compound	space group	system	method	remark	result
interface of PbTiO₃ with PbSn₀.₅Ti₀.₅O₃, strained to LSAT (001)	-	-	an ML model of a dielectric-dependent hybrid with spin–orbit coupling	this method failed a lab check	VBM of the first layer relative to the second layer 0.32 eV
SiGe channel with an amorphous ZrO₂ dielectric	-	-	ML-r²SCAN with hybrid band edges, after melting in r²SCAN	this method failed a lab check	conduction band offset (CBO, barrier for electrons) 1.46 eV
rhombohedral Sc₃Th₄WN₈ (scandium thorium tungsten nitride)	R3̄m, no. 166	-	ML-DFT-HSE06	-	predicted energy gap 0.00 eV
Cd (0001) in contact with MoO₂ (100)	-	-	ML-r²SCAN+rVV10	this method failed a lab check	ideal work of separation 0.81 J/m^2
RbDySe2	R-3m	F on Se's site	ML-r²SCAN+rVV10 with HSE06 band edges	further charges may be stable; 4f levels left out	(0/+1) level relative to the valence band maximum 2.67 eV
chalcopyrite MgGeP₂ (100)/orthorhombic Ag₃PS₄ (010)	-	-	ML-r²SCAN+rVV10 with HSE06 band edges	-	VBM of the film relative to the substrate 0.34 eV
NbAu₂/Si (110) stack, with interfacial Li	-	-	ML-DFT-r2SCAN	-	interface energy 0.65 J/m^2
tetragonal MgLaFeO₄ (magnesium lanthanum iron oxide)	P4/nmm, no. 129	-	ML-r²SCAN+U	-	bulk modulus B_0 164 GPa
C15 HfMo₂ (100)/cubic RbF (100) contact	-	-	ML-r²SCAN+rVV10 with HSE06 band edges	this method failed a lab check	n-type barrier height 0.81 eV
HfC/Ga₂AsSb (110) stack	-	-	ML-DFT-r2SCAN	-	interface energy 0.85 J/m^2
Fm-3m Cs2TeCl6(100) on P63/mmc LiO(11-20)	-	-	ML-r²SCAN+rVV10 with HSE06 band edges	-	VBM of the film relative to the substrate 0.00 eV
Pd₅B₂/diamond (110) stack	-	-	ML-r²SCAN with HSE06 band edges	this method failed a lab check	n-type barrier height 4.22 eV
Dy3VAg7O3F15	Cm	-	ML-DFT-r2SCAN	-	bulk modulus B_0 68 GPa
Y2AlC	P63/mmc	neutral C vacancy, C-rich	ML-DFT-r2SCAN	-	defect formation enthalpy ΔH_f 0.88 eV
amorphous Hf64Al24Ta12 oxide	-	-	ML-r²SCAN+rVV10	a learned potential made the glass	density (d) 8.19 g cm⁻³
orthorhombic PtAgAsS₂ (130)	Cmc2₁, no. 36	-	ML-DFT-r2SCAN	-	E_surf 0.68 J/m^2